Within ML-DFT-r2SCAN, orthorhombic iridium palladium germanide (IrPd₂Ge) (Pnma) is found to have a universal anisotropy of 0.68.